Approximate values from a learned model (not calculations).

We ran ML-r²SCAN+rVV10 on CaPb₂SnS₄ (Cmm2) and found that its static relative permittivity is 82.
We ran ML-r²SCAN+rVV10 on a (100)-oriented surface of NaSnS₃ (P-1) and found that its valence band maximum below the vacuum level is 5.84 eV.
We ran ML-DFT-r2SCAN on the (100) surface of Sr2SiO4 (Fd-3m) and found that its E_ads(O) from r2SCAN is 1.87 eV.
We ran ML-r²SCAN+rVV10 on Cr(110) bonded to Pd₂Si(0001) (remark: this method failed a lab check) and found that its work of separation is 3.40 J m⁻².
When Zr on the Na site in Na₃GeSe₃ (P2₁/c) (at the allowed chemical potentials that minimize its formation energy) is calculated with ML-r²SCAN+rVV10 with HSE06 band edges (remark: further charges may be stable), the ΔHf (EF = E_VBM + Eg/2) is 2.18 eV.
When a (20-1)-oriented surface of K₂CuP₂O₇ (C2/c) (from the bulk band edges) is calculated with ML-DFT-HSE06, the valence band maximum below the vacuum level is 6.87 eV.
When Fm-3m Au(111) on P21/m HfSe3(001) is calculated with ML-r²SCAN+rVV10 with HSE06 band edges (remark: this method failed a lab check), the Ec − EF at the interface is 0.17 eV.
We ran ML-r²SCAN+rVV10 with HSE06 band edges on P-3m1 CaMg₂As₂(10-11) on a Fm-3m PbTe(100) substrate and found that its VBO (CaMg₂As₂ − PbTe) is 0.15 eV.
We ran ML-DFT-r2SCAN on Ni₂₄HgZn₇O₃₂ (Pm-3m) and found that its modulus of rigidity is 88 GPa.
We ran ML-r²SCAN+rVV10 with HSE06 band edges on P63/mmc SrCuAs(10-10) on I4/mmm SnF4(001) and found that its VBO (SrCuAs − SnF₄) is 5.55 eV.
When the a-SiO₂/a-HfO₂ heterostructure with a ternary oxide interlayer of 50 cation% Mg and 50 cation% V is calculated with ML-DFT-r2SCAN (remark: a learned potential made the glass; this method failed a lab check; the HfO2 is largely crystalline), the threshold-voltage change (ΔVTH) is -0.202 V.
When Tl₂(SeH)Cl (P2₁/m) is calculated with ML-DFT-HSE06, the estimated Eg is 1.94 eV.
When P6₃/mmc ScAl₃C₃(0001)/P2₁/c BaO₂H₂(001) is calculated with ML-r²SCAN+rVV10 (remark: this method failed a lab check), the work of separation is 1.80 J m⁻².
We ran ML-r²SCAN+rVV10 with HSE06 band edges on Fm-3m NaBr(100) on a Cmcm AgCuS(010) substrate and found that its VBO (NaBr − AgCuS) is -1.39 eV.
When MgCeAsP (I-4) is calculated with ML-DFT-HSE06, the estimated Eg is 1.12 eV.
When a neutral Pd vacancy in Pd3Se2 (Cmcm) (Pd-rich) is calculated with ML-DFT-r2SCAN, the defect formation enthalpy ΔHf is 0.46 eV.
We ran ML-r²SCAN+U on FeBi₂Sb₂AsO₁₂ (Pc) and found that its bulk modulus B0 is 155 GPa.
We ran ML-r²SCAN+rVV10 on NaMn2SbCl6 (R-3) and found that its formation energy is -1.45 eV/atom.
We ran ML-r²SCAN with HSE06 band edges on Na on Si's site in SiBr2Cl2 (C2/c) (remark: further charges may be stable) and found that its (0/+1) level relative to the valence band maximum is 1.33 eV.
We ran ML-DFT-r2SCAN on the (103) surface of TbPd2Au2 (I4/mmm) and found that its work function φ is 4.21 eV.
When a (001)-oriented surface of Ag₂CdI₄ (I-4) (from the bulk band edges) is calculated with ML-DFT-HSE06, the valence band maximum below the vacuum level is 6.67 eV.
We ran ML-r²SCAN+rVV10 on P-31m CaSb2O6(11-20) on P-3m1 Ag2BaS2(0001) (remark: this method failed a lab check) and found that its work of separation is 0.75 J m⁻².
When amorphous Mg₀.₈Si₀.₂O₁.₂ on a 4H-SiC substrate is calculated with ML-r²SCAN with hybrid band edges (remark: a learned potential made the glass; this method failed a lab check), the conduction band discontinuity (barrier for electrons) is 0.67 eV.
We ran ML-DFT-r2SCAN on VPtPd (Cm) and found that its bare plasma frequency ωpl is 3.18 eV.